Sm5Mg14Bi5 (P4/mmm) by ML-r2SCAN (remark: 4f levels left out) => bandgap calculated with spin–orbit coupling (SOC) 0.00 eV
Cs3Li2I3F2 (I4/mmm, No. 139) by ML-HSE06 => bandgap calculated with spin–orbit coupling (SOC) 4.93 eV